Estimated by a model fitted to DFT

When the Ti2O (0001) (P-3m1)/Ga2Te5 (101) (I4/m) interface is calculated with ML-r2SCAN+rVV10 (remark: this method failed a lab check: work of separation), the work of separation is 3.32 J/m².
We ran ML-r2SCAN+rVV10 on the Cu3Sn (100) (Pmmn)/Ru (10-11) (P63/mmc) interface and found that its work of separation is 4.1 J/m².
We ran ML-r2SCAN+rVV10 on the C (110) (Fd-3m)/SrO (100) (Fm-3m) interface and found that its work of separation is 0.66 J/m².
We ran ML-r2SCAN+rVV10 on the Ti2InN (0001) (P63/mmc)/TaN (100) (Fm-3m) interface and found that its work of separation is 4.12 J/m².
When the CuInS2 (110) (I-42d)/AgBr (110) (Fm-3m) interface is calculated with ML-r2SCAN+rVV10, the work of separation is 0.77 J/m².
When the ScAl3 (110) (Pm-3m)/DyH2 (110) (Fm-3m) interface is calculated with ML-r2SCAN+rVV10, the work of separation is 1.55 J/m².
When P42/mnm TaO2(110) on I4/mcm Nb5Si3(110) is calculated with ML-r2SCAN+rVV10, the work of separation is 2.37 J/m².
When the ScPd3 (110) (Pm-3m)/WSi2 (110) (I4/mmm) interface is calculated with ML-r2SCAN+rVV10, the work of separation is 3.89 J/m².
When the Hf3Si2 (110) (P4/mbm)/TiO (201) (C2/m) interface is calculated with ML-r2SCAN+rVV10, the work of separation is 3.19 J/m².
We ran ML-r2SCAN+rVV10 on the Al-terminated Ti2AlN (0001) (211 MAX structure)/Ti (0001) interface (remark: this method has passed no lab check, and failed one on pairs that react) and found that its work of separation is 3.92 J/m².
When Im-3m Mo(110) on I4/mmm WSi2(101) is calculated with ML-r2SCAN+rVV10, the work of separation is 4.33 J/m².
We ran ML-r2SCAN+rVV10 on the LiO (10-12) (P63/mmc)/GaN (110) (F-43m) interface and found that its work of separation is 2.08 J/m².
When the LaRh2 (111) (Fd-3m)/Rh2P (100) (Fm-3m) interface is calculated with ML-r2SCAN+rVV10, the work of separation is 3.38 J/m².
We ran ML-r2SCAN+rVV10 on the SrPd2 (100) (Fd-3m)/MoSe2 (0001) (P63/mmc) interface (remark: this method failed a lab check: work of separation) and found that its work of separation is 1.08 J/m².
We ran ML-r2SCAN+rVV10 on the PtSi (100) (Pnma)/TlErS2 (0001) (R-3m) interface (remark: this method failed a lab check: work of separation) and found that its work of separation is 0.45 J/m².
We ran ML-r2SCAN+rVV10 on the HfIr3 (100) (Pm-3m)/CaI2 (0001) (P-3m1) interface (remark: this method failed a lab check: work of separation) and found that its work of separation is 0.53 J/m².
We ran ML-r2SCAN+rVV10 on F-43m GaP(110) on Fd-3m Ag2MoO4(110) and found that its work of separation is 1.15 J/m².
When P6/mmm ThIr5(0001) on Pm-3m TbMg(110) is calculated with ML-r2SCAN+rVV10, the work of separation is 4.33 J/m².
When R-3c LaCuO3(11-20) on Pnma CaTiO3(010) is calculated with ML-r2SCAN+rVV10 (remark: this method failed a lab check: work of separation), the work of separation is 1.27 J/m².
We ran ML-r2SCAN+rVV10 on the SnO (001) (P4/nmm)/ScAlN2 (010) (Pmc21) [wurtzite (10-10)] interface and found that its work of separation is 0.92 J/m².
We ran ML-r2SCAN+rVV10 on Fm-3m Al(111) on Fd-3m HfW2(111) and found that its work of separation is 4.56 J/m².
When the HfO2 (100) (P42/nmc)/CaSnF6 (11-20) (R-3) interface is calculated with ML-r2SCAN+rVV10, the work of separation is 1.09 J/m².
We ran ML-r2SCAN+rVV10 on the Co2AlSi2 (0001) (P-3m1)/KNO3 (11-20) (R3m) interface (remark: this method failed a lab check: work of separation) and found that its work of separation is 0.57 J/m².
When Pm-3m SrHg(100) on Fm-3m NaI(100) is calculated with ML-r2SCAN+rVV10 (remark: this method failed a lab check: work of separation), the work of separation is 0.35 J/m².
When the YB6 (110) (Pm-3m)/GaAs (110) (F-43m) interface is calculated with ML-r2SCAN+rVV10 (remark: this method failed a lab check: work of separation), the work of separation is 1.6 J/m².
When P42/mnm MgF2(100) on Pnma Ca2Si(100) is calculated with ML-r2SCAN+rVV10, the work of separation is 0.64 J/m².
We ran ML-r2SCAN+rVV10 on I4/mmm Gd2BiO2(101) on P4/mbm YB4(100) and found that its work of separation is 2.39 J/m².
We ran ML-r2SCAN+rVV10 on the TiAl-terminated Ti3AlC (111) (antiperovskite structure)/Sr (111) interface (remark: this method has passed no lab check, and failed one on pairs that react) and found that its work of separation is 1.66 J/m².
When the RbCaF3 (100) (Pm-3m)/K2PdCl4 (001) (P4/mmm) interface is calculated with ML-r2SCAN+rVV10, the work of separation is 0.47 J/m².
When the NbP (101) (I41md)/Cs2HgO2 (101) (I4/mmm) interface is calculated with ML-r2SCAN+rVV10 (remark: this method failed a lab check: work of separation), the work of separation is 0.34 J/m².
When the RbGeI3 (100) (Pm-3m)/MgAl2O4 (100) (Fd-3m) interface is calculated with ML-r2SCAN+rVV10, the work of separation is 0.72 J/m².
When I4/mcm Hf2Ge(211) on Fm-3m Pb(111) is calculated with ML-r2SCAN+rVV10, the work of separation is 1.86 J/m².